Estimated by a model fitted to DFT

estimated HSE06 run on 3C-SiC, S occupying one Si site and P at a site normally held by Si on neighbouring sites finished: binding energy for E_F pinned at mid-gap = -0.97 eV